Approximate values: calculated results with some random noise added.

In the approximate HSE06 hybrid DFT description of diffusion of interstitial H in β-silicon nitride (P6₃/m, singly positive), the migration barrier (along [0 0 1]) is about 0.88 eV.
The binding energy (positive if they attract) (C_B(+1) + v_N(-1) → C_B–v_N(0)) for the vacancy-C pair (VN–CB) in cubic boron nitride (BN) (F4̄3m) (remark: C_B–v_N can rearrange into a lower defect; v_N can rearrange into a lower defect), according to approximate PBE0, is 3.1 eV.
Here the transition level above valence band (+2/+1) for an O vacancy (VO) in rhombohedral perovskite LAO is given by approximate HSE06 hybrid DFT as about 3.7 eV.
Going by approximate r2SCAN meta-GGA, the binding energy (positive if they attract) (N_O(0) + Si_Sc(+1) → N_O–Si_Sc(+1)) for the Si-N pair (SiSc–NO) in cubic scandia (Ia3̄) should be about 0.39 eV.
If approximate HSE06 hybrid DFT is used for vanadium migration by the interstitial mechanism in Si3N4 (P63/m, β-phase, charge +2, unpaired electrons: 3), the resulting migration barrier (along [0 0 1]) is 1.0 eV.
For the C-C pair (CS–CS) in molybdenite (molybdenum disulphide) (P6₃/mmc), the approximate HSE06 hybrid DFT binding energy (positive if they attract) (between neutral defects) is about 1.1 eV.
